Surrogate-model predictions

| Formula | Functional | Remark | Interface separation energy [J/m²] |
|---|---|---|---|
| trigonal Zr5Te6 (10-10) deposited on orthorhombic Ir3Si4 (100) | ML-predicted r²SCAN+rVV10 | - | 1.81 |
| cubic Ir (111) deposited on cubic SrHg (100) | ML-predicted r²SCAN+rVV10 | - | 2.96 |
| cubic RbI (100) deposited on anti-K2NiF4-type Ca4Bi2O (001) | ML-predicted r²SCAN+rVV10 | - | 0.23 |
| Cmc21 Ag5SbS4(110) on P-3m1 SrMg2As2(0001) | ML-predicted r²SCAN+rVV10 | - | 0.66 |
| hexagonal BaAgP (10-10) deposited on β-BeO2H2 (001) | ML-predicted r²SCAN+rVV10 | - | 0.66 |
| bct In (101) deposited on hexagonal BaAgP (11-20) | ML-predicted r²SCAN+rVV10 | this method failed a lab check: work of separation | 1.08 |
| monoclinic TaS3 (10-1) deposited on SiO2 (110) [I-42d] | ML-predicted r²SCAN+rVV10 | this method failed a lab check: work of separation | 0.47 |
| MAX-phase Ti2GaN (10-11) deposited on hexagonal Ti (10-11) | ML-predicted r²SCAN+rVV10 | - | 3.8 |